Surrogate-model predictions

Pm-3m ZrRh3(100) grown on Pm-3m ZrRu(110) by estimated r2SCAN+rVV10 → W_sep 4.59 J m-2
R-3m antimony(0001) grown on Fm-3m nickel disilicide (110) by estimated r2SCAN+rVV10 → W_sep 0.7 J m-2
P-3m1 dititanium oxide (0001) grown on C2/m manganese phosphorus trisulfide (001) by estimated r2SCAN+rVV10 (remark: this method failed a lab check: work of separation) → W_sep 3.44 J m-2
P6/mmm ThIr5(10-10) on I41/amd Sn(100) by estimated r2SCAN+rVV10 → W_sep 3.04 J m-2
P4/mmm iron platinum (001) grown on R-3m bismuth(0001) by estimated r2SCAN+rVV10 → W_sep 1.96 J m-2
P6_3/mmc carbon(0001) grown on Fd-3m LiZn(100) by estimated r2SCAN+rVV10 → W_sep 0.56 J m-2
lithium(110) on Mg-terminated magnesium diboride (0001) (aluminium diboride type) by estimated r2SCAN+rVV10 (remark: this method has passed no lab check, and failed one on pairs that react) → W_sep 1.37 J m-2
Fm-3m CaS(100) on R-3m AgScO2(01-12) by estimated r2SCAN+rVV10 → W_sep 0.69 J m-2
Ibam Ti6Ge5(010) on Pna21 ZnSiN2(010) by estimated r2SCAN+rVV10 (remark: this method failed a lab check: work of separation) → W_sep 2.48 J m-2
P4_2/mnm manganese dioxide (100) grown on I-4 InPS4(100) by estimated r2SCAN+rVV10 → W_sep 0.53 J m-2
Im-3m sodium(111) grown on P6_3/mmc niobium diselenide (0001) by estimated r2SCAN+rVV10 → W_sep 1.55 J m-2
P4/mmm BaNb4O6(001) grown on Cmcm indium(I) bromide (010) by estimated r2SCAN+rVV10 (remark: this method failed a lab check: work of separation) → W_sep 0.62 J m-2